# Machine-learning estimates for real and hypothetical materials

| Crystal | Space group | System | Method | Formation energy [eV] |
|---|---|---|---|---|
| Mo4BeC2 | Cmcm | neutral C vacancy, C-rich | ML-r²SCAN | 0.85 |
| tetragonal Ba₂VSi₂O₈ | P4bm | neutral vacant Ba site (Va_Ba), Ba-rich | ML-r²SCAN+U | 7.57 |
| Ni2VIn | Fm-3m | neutral In vacancy, In-rich | ML-r²SCAN | 1.70 |
| monoclinic CaZrMn₄Si₄ | Cm | neutral vacant Si site (Va_Si), Si-rich | ML-r²SCAN | 2.44 |